Within ML-DD-RSH-CAM, a sodium vacancy (V_Na) in tetragonal Na2ZnGeTe4 in I-42m (remark: further charges may be stable) is found to have a transition level ε(-/0) measured from the VBM of 0.04 eV.
Within ML-DFT-HSE06, a cesium vacancy (V_Cs) in tetragonal CsZnP in P4/nmm (remark: further charges may be stable) is found to have a transition level ε(-/0) measured from the VBM of 0.05 eV.
N on O's site in BaCa(CO3)2 in P21/m was studied in ML-DFT-HSE06 (remark: further charges may be stable), where its transition level ε(-/0) measured from the VBM equals 2.65 eV.
Nitrogen incorporated on the tellurium sublattice (N_Te) in orthorhombic Cu2SiTeS2 in Imm2 was studied in ML-DFT-HSE06 (remark: further charges may be stable), where its transition level ε(-/0) measured from the VBM equals 0.03 eV.
Within ML-r²SCAN with HSE06 band edges, a fluorine vacancy (V_F) in triclinic Ag32N15S8O16F in P1 (remark: further charges may be stable) is found to have a transition level ε(-/0) measured from the VBM of 1.34 eV.
Selenium incorporated on the iodine sublattice (Se_I) in monoclinic Sr2BN2I in P2_1/m was studied in ML-DFT-HSE06 (remark: further charges may be stable), where its transition level ε(-/0) measured from the VBM equals 0.98 eV.
Within ML-DD-RSH-CAM, an interstitial hydrogen atom (H_i) in cubic Ag3NbS4 in P-43m (remark: further charges may be stable) is found to have a transition level ε(-/0) measured from the VBM of 2.37 eV.
Antimony incorporated on the germanium sublattice (Sb_Ge) in tetragonal Ag2BeGeSe4 in I-4 was studied in ML-r²SCAN with HSE06 band edges (remark: further charges may be stable), where its transition level ε(-/0) measured from the VBM equals 1.36 eV.